Estimates from a network trained on simulations for known or invented materials (not simulated directly)

Calculations on amorphous aluminum tantalum niobium oxide (Al$_{0.77}$Ta$_{0.15}$Nb$_{0.08}$O$_{1.73}$) with ML-r²SCAN with HSE06's shift (remark: a learned potential made the glass; this method failed a lab check) yield an estimated E$_{g}$ (Tauc) of 4.60 eV. Calculations on a substitutional Cl impurity at the O site (Cl$_{\mathrm{O}}$) in silver arsenate (No. 31) (at the allowed chemical potentials that minimize its formation energy) with ML-r²SCAN with HSE06 band edges (remark: further charges may be stable) yield a defect formation energy with E$_{F}$ halfway between the VBM and CBM of 1.31 eV. With ML-r²SCAN+rVV10, we obtain for amorphous Te-Se-Sb (37 at.% Se and 11 at.% Sb, balance Te) (remark: a learned potential made the glass) a tensile modulus of 18.3 GPa. Calculations on the Fe_Ti + Ti_Fe antisite pair in Fe$_{3}$Ti (No. 221) (charge: 0) with ML-r2SCAN yield a site-exchange energy for two neighboring atoms of 0.47 eV. Calculations on GaIr$_{2}$BaSi (No. 129) with ML-r2SCAN yield a bulk elastic modulus of 121 GPa. With ML-r²SCAN+rVV10, we obtain for the TaC (100)/1L-WSe$_{2}$ contact an unrelaxed work of adhesion of 0.60 J/m^2. Calculations on amorphous phosphorus zinc aluminum oxide (P$_{0.82}$Zn$_{0.13}$Al$_{0.05}$O$_{2.255}$) with ML-r²SCAN+rVV10 (remark: a learned potential made the glass) yield a tensile modulus of 53 GPa. With ML-r2SCAN, we obtain for BaTi11Pd (Amm2) a formation energy from the elements of 0.01 eV per atom. With ML-r²SCAN with HSE06 band edges, we obtain for a N-site vacancy (V$_{\mathrm{N}}$) in ordered In$_{0.5}$Al$_{0.5}$N (No. 122) (remark: further charges may be stable) an E(+1/0) - E$_{VBM}$ of 2.55 eV. Calculations on the (010) surface of NaB3Se5 (Pna21) with ML-RPBE yield an energy of hydrogen adsorption with the revised Perdew–Burke–Ernzerhof (RPBE) functional of 0.88 eV. Calculations on amorphous Hf83Nb17 oxide with ML-r2SCAN (remark: a learned potential made the glass) yield a static relative permittivity of 20.1. With ML-HSE06+SOC, we obtain for the GaAs/In$_{0.3125}$Al$_{0.6875}$As$_{0.8125}$P$_{0.1875}$ interface, coherently strained to (001)-oriented GaAs (remark: this method failed a lab check) a valence-band edge of GaAs above that of In$_{0.3125}$Al$_{0.6875}$As$_{0.8125}$P$_{0.1875}$ of 0.35 eV. Calculations on Rb3LiCe2S6 (C2/m) with ML-r²SCAN+rVV10 yield a CBM effective mass of 44 mₑ. With ML-r²SCAN+rVV10 with HSE06 band edges, we obtain for Pnma GdGaO3(001) on Pm-3m SrTiO3(100) (remark: 4f levels left out) a valence-band edge of GdGaO$_{3}$ above that of SrTiO$_{3}$ of -0.33 eV. With ML-r²SCAN+rVV10, we obtain for amorphous Si55Ge34Sc11 oxide (remark: a learned potential made the glass) a formation energy of -2.59 eV per atom. With ML-r2SCAN, we obtain for Pd$_{3}$Pu$_{2}$Ge$_{5}$ (No. 72) a formation energy from the elements of -0.65 eV per atom.